Estimates for ideal, clean interfaces

estimated r2SCAN+rVV10 run on As2S3(010) (P21/c) covered by ScSb(100) (Fm-3m) (remark: this method failed a lab check: work of separation) finished: work of separation = 0.31 J/m²
estimated r2SCAN+rVV10 run on Fm-3m VN(100) on Fm-3m YSb(100) finished: work of separation = 1.06 J/m²
estimated r2SCAN+rVV10 run on Zr(0001) bonded to Mo-ended Mo3Si(110) (A15 type) (remark: this method has passed no lab check, and failed one on pairs that react) finished: work of separation = 4.44 J/m²
estimated r2SCAN+rVV10 run on K2Pt(110) (Fm-3m) covered by MgAg(100) (Pm-3m) (remark: this method failed a lab check: work of separation) finished: work of separation = 1.3 J/m²
estimated r2SCAN+rVV10 run on CuAu(101) bonded to Mg-ended MgB2(0001) (aluminium diboride type) (remark: this method has passed no lab check, and failed one on pairs that react) finished: work of separation = 2.77 J/m²
estimated r2SCAN+rVV10 run on Cu2GeTe3(010) (Imm2) covered by TiC(100) (Fm-3m) finished: work of separation = 1.04 J/m²
estimated r2SCAN+rVV10 run on Si(110) (Fd-3m) covered by TlF(100) (Pbcm) finished: work of separation = 0.38 J/m²
estimated r2SCAN+rVV10 run on Rb2TeCl6(111) (Fm-3m) covered by Mo2C(101) (Pbcn) (remark: this method failed a lab check: work of separation) finished: work of separation = 1.68 J/m²
estimated r2SCAN+rVV10 run on P63/mmc Os(0001) on Pnma Sr2Si(010) (remark: this method failed a lab check: work of separation) finished: work of separation = 2.83 J/m²
estimated r2SCAN+rVV10 run on NaTlO2(10-14) (R-3m) covered by ThP(100) (Fm-3m) (remark: this method failed a lab check: work of separation) finished: work of separation = 2.89 J/m²
estimated r2SCAN+rVV10 run on YbIn(111) (Pm-3m) covered by PtSn2(111) (Fm-3m) finished: work of separation = 1.67 J/m²
estimated r2SCAN+rVV10 run on Er2O2Se(0001) (P-3m1) covered by GaN(0001)A (P63mc) finished: work of separation = 2.16 J/m²
estimated r2SCAN+rVV10 run on Mo(110) (Im-3m) covered by FeNi3(110) (Pm-3m) finished: work of separation = 5.26 J/m²
estimated r2SCAN+rVV10 run on Pm-3n Nb3Au(100) on Pm-3m ScPd3(100) finished: work of separation = 4.04 J/m²
estimated r2SCAN+rVV10 run on Pm-3m ScAl3(111) on P6222 TaGe2(0001) finished: work of separation = 2.97 J/m²
estimated r2SCAN+rVV10 run on Fe(110) on Ti-ended Ti2SnC(0001) (211 MAX structure) (remark: this method has passed no lab check, and failed one on pairs that react) finished: work of separation = 4.64 J/m²
estimated r2SCAN+rVV10 run on MgAu(111) (Pm-3m) covered by ZrPtGe(100) (Pnma) finished: work of separation = 2.71 J/m²
estimated r2SCAN+rVV10 run on Cd(0001) bonded to TiO2(001) (anatase structure) (remark: this method failed a lab check: a work of adhesion's change between two substrates) finished: work of separation = 0.53 J/m²
estimated r2SCAN+rVV10 run on BaAg5(11-21) (P6/mmm) covered by ZrSi2(001) (Cmcm) finished: work of separation = 1.75 J/m²
estimated r2SCAN+rVV10 run on InP(111)A (F-43m) covered by InAs(111)A (F-43m) finished: work of separation = 1.61 J/m²
estimated r2SCAN+rVV10 run on CoAl(110) (Pm-3m) covered by NbGe2(10-10) (P6222) finished: work of separation = 3.31 J/m²
estimated r2SCAN+rVV10 run on CuPN2(110) (I-42d) covered by CuTe(001) (Pmmn) (remark: this method failed a lab check: work of separation) finished: work of separation = 0.54 J/m²
estimated r2SCAN+rVV10 run on BiAlO3(11-20) (R3c) covered by MnIr(110) (P4/mmm) (remark: this method failed a lab check: work of separation) finished: work of separation = 2.41 J/m²
estimated r2SCAN+rVV10 run on GaN(11-20) (P63mc) covered by LiBr(110) (Fm-3m) finished: work of separation = 0.8 J/m²